According to ML-r2SCAN, hexagonal Al1 Si1 Y1 (P63/mmc) has an imaginary dielectric function ε_2 (interband only) at 1.25 eV of 33.1.
According to ML-r2SCAN, triclinic Ca2 Pd4 Rh1 Si3 (P-1) has an imaginary dielectric function ε_2 (interband only) at 1.25 eV of 27.3.
At the ML-r2SCAN level, tetragonal As1 Ba2 Ir1 Pt1 (P4/nmm) shows an imaginary dielectric function ε_2 (interband only) at 1.25 eV of 12.1.
According to ML-r2SCAN, tetragonal Ag1 Ga3 Sr1 (I-4m2) has an imaginary dielectric function ε_2 (interband only) at 1.25 eV of 14.3.
According to ML-r2SCAN, monoclinic Ag1 La3 Mg4 (Pm) has an imaginary dielectric function ε_2 (interband only) at 1.25 eV of 37.6.
According to ML-r2SCAN+rVV10, monoclinic Ba1 Bi2 Cu1 Pt1 (P21/m) has an imaginary dielectric function ε_2 (interband only) at 1.25 eV of 16.8.
At the ML-r2SCAN level, trigonal Bi1 Mg2 Pd3 (P-3m1) shows an imaginary dielectric function ε_2 (interband only) at 1.25 eV of 21.1.
According to ML-r2SCAN, rhombohedral Al8 Rh2 Sb1 (R3c) has an imaginary dielectric function ε_2 (interband only) at 1.25 eV of 30.1.
At the ML-r2SCAN level, rhombohedral Ag1 Al2 Cr1 Pd5 Sc6 (R-3m) shows an imaginary dielectric function ε_2 (interband only) at 1.25 eV of 24.0.
At the ML-r2SCAN level, orthorhombic Hf6 Ir1 Zn5 (Cmmm) shows an imaginary dielectric function ε_2 (interband only) at 1.25 eV of 30.5.
According to ML-r2SCAN, Zr2Ni3Ir3 (Pmmm) has an imaginary dielectric function ε_2 (interband only) at 1.25 eV of 30.5.
According to ML-r2SCAN, monoclinic Be3 Cu9 Mg4 Pd2 Rh3 (C2/m) has an imaginary dielectric function ε_2 (interband only) at 1.25 eV of 29.0.
At the ML-r2SCAN+rVV10 level, KBi2 (P4/nmm) shows an imaginary dielectric function ε_2 (interband only) at 1.25 eV of 10.8.
According to ML-r2SCAN+rVV10, tetragonal Ag1 Pd1 Sb2 Sr1 (I-4m2) has an imaginary dielectric function ε_2 (interband only) at 1.25 eV of 17.5.
At the ML-r2SCAN level, monoclinic As4 Hf1 Mn2 Nb1 (P2/m) shows an imaginary dielectric function ε_2 (interband only) at 1.25 eV of 23.1.
According to ML-r2SCAN, tetragonal Hf5 In3 Li1 (P4/nmm) has an imaginary dielectric function ε_2 (interband only) at 1.25 eV of 27.3.
At the ML-r2SCAN level, orthorhombic Al1 Ga4 La1 (Cmcm) shows an imaginary dielectric function ε_2 (interband only) at 1.25 eV of 53.1.
At the ML-r2SCAN+U+rVV10 level, tetragonal Br4 Cr1 Cs2 (I4/mmm) shows an imaginary dielectric function ε_2 (interband only) at 1.25 eV of 0.86.
According to ML-r2SCAN, ScCuSb2 (P-3m1) has an imaginary dielectric function ε_2 (interband only) at 1.25 eV of 23.8.
At the ML-r2SCAN level, tetragonal Ir1 Ni1 Pd4 (I4/mcm) shows an imaginary dielectric function ε_2 (interband only) at 1.25 eV of 47.4.
At the ML-r2SCAN level, tetragonal Ni12 Y3 Zr1 (P4/mmm) shows an imaginary dielectric function ε_2 (interband only) at 1.25 eV of 20.6.
At the ML-r2SCAN level, trigonal B3 Mo1 Tl1 Y1 (P-3m1) shows an imaginary dielectric function ε_2 (interband only) at 1.25 eV of 25.3.
According to ML-r2SCAN, hexagonal Ga5 Mo1 (P-62m) has an imaginary dielectric function ε_2 (interband only) at 1.25 eV of 24.0.
At the ML-r2SCAN level, tetragonal Ga1 Pd2 Rh1 Sr1 (P4/mmm) shows an imaginary dielectric function ε_2 (interband only) at 1.25 eV of 28.6.